Rough figures, taken from calculations and perturbed at random

## zinc-blende GaP (space group F-43m, no. 216), Si–Si complex (Si_Ga–Si_Ga)
approximate HSE results
E_bind for Si_Ga^+ + Si_Ga^+ + e⁻ -> (Si_Ga-Si_Ga)^+ (energy cost of separating the pair): 0.15 eV

## monoclinic HfO2, H–H complex (H_i–H_i)
approximate HSE results
E_bind for H_i^- + H_i^- -> (H_i-H_i)^2- (energy cost of separating the pair): -0.14 eV

## wurtzite AlN, Ge–Y complex (Ge_Al–Y_Al)
approximate HSE results
E_bind for Ge_Al^+ + Y_Al^0 -> (Ge_Al-Y_Al)^+ (energy cost of separating the pair): 0.7 eV

## ordered Hf0.5Zr0.5O2 (space group Pc, no. 7), C–La complex (C_O–La_Zr), ordered alloy structure
approximate HSE results
remark: the host may rearrange around C_O–La_Zr(+3); the host may rearrange around C_O(+4)
E_bind for C_O^4+ + La_Zr^- -> (C_O-La_Zr)^3+ (energy cost of separating the pair): 0.67 eV

## zinc-blende GaAs, Se–H complex (Se_As–H_i)
approximate HSE results
E_bind for neutral pair from neutral constituents (energy cost of separating the pair): 1.73 eV

## sinoite (Si2N2O), B–vacancy complex (B_Si–V_O)
approximate HSE results
E_bind for B_Si^- + V_O^0 -> (B_Si-V_O)^- (energy cost of separating the pair): 0.18 eV

## beta-Ga2O3 (space group C2/m, no. 12), Li–H complex (Li_Ga–H_i)
approximate HSE results
E_bind for Li_Ga^2- + H_i^+ -> (Li_Ga-H_i)^- (energy cost of separating the pair): 1.54 eV

## HfSiO4 (space group I41/amd), Y on Hf's site next to a vacancy of O
approximate HSE results
E_bind for Y_Hf^- + V_O^- -> (Y_Hf-V_O)^2- (energy cost of separating the pair): -0.4 eV

## alpha-GaN, S–Sc complex (S_N–Sc_Ga)
approximate HSE results
E_bind for S_N^+ + Sc_Ga^0 -> (S_N-Sc_Ga)^+ (energy cost of separating the pair): 0.22 eV

## 4H-SiC, P–Sc complex (P_C–Sc_Si)
approximate HSE results
E_bind for EF = Ev + Eg/2 (energy cost of separating the pair): 0.72 eV

## hexagonal BN, N–N complex (N_B–N_B)
approximate HSE results
E_bind for N_B^0 + N_B^0 -> (N_B-N_B)^0 (energy cost of separating the pair): -0.38 eV

## rutile TiO2 (space group P42/mnm, no. 136), Ga–Ga complex (Ga_Ti–Ga_Ti)
approximate HSE results
remark: sensitive to the host's soft mode; Ga_Ti–Ga_Ti can rearrange into a lower defect
E_bind for Ga_Ti^- + Ga_Ti^- -> (Ga_Ti-Ga_Ti)^2- (energy cost of separating the pair): -0.01 eV